Properties predicted by machine learning

Within ML-r²SCAN, a neutral Y vacancy in Y3PtAg3Zn2 (P-62m) (Y-rich) is found to have a defect formation enthalpy ΔHf of 2.88 eV.